Output of a DFT surrogate:

When La3ScV4Zn5 in #115 is calculated with ML-DFT (r2SCAN), the intraband plasma frequency is 1.91 eV. When GaMoF6 in #148 is calculated with ML-r2SCAN+U and HSE06, the ε∞ is 2.37. We ran ML-HSE06 + SOC on Zn0.25Cd0.5Mg0.25Se/GaP, pseudomorphic on InP(001) (remark: this method failed a lab check) and found that its VBM of the first layer relative to the second layer is -0.89 eV. We ran ML-DD-RSH-CAM with spin-orbit coupling on SnSiB5 in #8 and found that its estimated band gap is 1.50 eV. We ran ML-r2SCAN, quasi-harmonic to first order on ordered Zr2.5Ti0.5N2 in #8 and found that its αV/3 at 300 K (r2SCAN) is 6.2 10⁻⁶/K. When Hf2Mn3Ge13 in #166 is calculated with ML-DFT (r2SCAN), the enthalpy of formation is -0.04 eV atom⁻¹. We ran ML-r2SCAN+rVV10 with HSE06 band edges on Ca-terminated CaZrO3(010) (orthorhombic perovskite structure) with a TiAl(101) overlayer and found that its Ec − EF at the interface is 1.00 eV. We ran ML-r2SCAN+rVV10 on amorphous Si0.6Y0.26B0.14O1.309N0.327 (remark: a learned potential made the glass) and found that its tensile modulus is 94 GPa. We ran ML-DFT (r2SCAN) on YSc2P3 in #71 and found that its modulus of rigidity is 69 GPa. We ran ML-DFT (r2SCAN) on Ti2Al10InGa6(101) in #140 and found that its work function Φ is 4.25 eV. When the (102) surface of PtAuZnPd3 in P4/nmm is calculated with ML-DFT (r2SCAN), the work function Φ is 5.06 eV. We ran ML-r2SCAN+rVV10 with HSE06 band edges on Ga2O3(11−20) (corundum structure) with a Ta(110) overlayer and found that its Ec − EF at the interface is 0.28 eV.